Machine-learning estimates for real and hypothetical materials (not calculations).

Calculations on tetragonal CuNaPS4 (space group I4/mcm) (evaluated at temperature T = 300 K) with ML-DFT-r2SCAN yield an isotope-pure lattice thermal conductivity (LTC) of 0.95 W/(m K).
With ML-DFT-r2SCAN, we obtain for BaNd2O4 (space group Fd-3m) a direction-averaged phonon thermal conductivity of the isotopically pure crystal at 300 K from the Boltzmann transport equation with r2SCAN of 8.6 W/(m K).